Estimates for ideal, clean interfaces

compound	method	remark	work of separation (WoS) [J m-2]
P-3m1 Sb2Te(0001) deposited on F-43m AlSb(111)A	surrogate r2SCAN+rVV10	this method failed a lab check: work of separation	0.6
I4/mmm WSi2(110) deposited on Fm-3m Al(110)	surrogate r2SCAN+rVV10	-	2.6
F-43m BeSe(110) deposited on P4/nmm AcOBr(001)	surrogate r2SCAN+rVV10	-	0.2
F-43m LiZnN(100) deposited on Fm-3m SrCl2(110)	surrogate r2SCAN+rVV10	-	0.7